Estimated by a model fitted to DFT

| formula | method | remark | work of separation [J/m²] |
|---|---|---|---|
| Pnma Pt2Ge3(100) on I4/mmm MoSi2(101) | ML-predicted r2SCAN+rVV10 | - | 2.95 |
| CuInS2(110) (I-42d) on top of KMgF3(110) (Pm-3m) | ML-predicted r2SCAN+rVV10 | - | 0.82 |
| Ni3Si(100) (Pm-3m) on top of K2PtS2(011) (Immm) | ML-predicted r2SCAN+rVV10 | this method failed a lab check: work of separation | 1.36 |
| La10Si8O3(10-10) (P6/mmm) on top of MoP(10-10) (P-6m2) | ML-predicted r2SCAN+rVV10 | - | 2.32 |
| Pm-3m LuPd(100) on Fm-3m Ac(111) | ML-predicted r2SCAN+rVV10 | - | 2.64 |
| P6/mmm BaAg5(0001) on P-3m1 NiTe2(0001) | ML-predicted r2SCAN+rVV10 | - | 1.21 |
| Ru(0001) on SrSnO3(001) (orthorhombic perovskite structure) | ML-predicted r2SCAN+rVV10 | this method failed a lab check: a work of adhesion's change between two substrates | 2.18 |
| HfSi(210) (Pnma) on top of BiVO4(010) (C2/c) | ML-predicted r2SCAN+rVV10 | this method failed a lab check: work of separation | 1.73 |
| Fm-3m YSb(100) on C2/m TaAs2(10-1) | ML-predicted r2SCAN+rVV10 | - | 0.98 |
| Pm-3m ScRh3(100) on Pa-3 FeS2(100) | ML-predicted r2SCAN+rVV10 | this method failed a lab check: work of separation | 2.95 |
| LiBr(100) (Fm-3m) on top of BaMoO4(001) (I4_1/a) | ML-predicted r2SCAN+rVV10 | - | 0.71 |
| ZrH2(112) (I4/mmm) on top of TaSb2(10-1) (C2/m) | ML-predicted r2SCAN+rVV10 | - | 1.53 |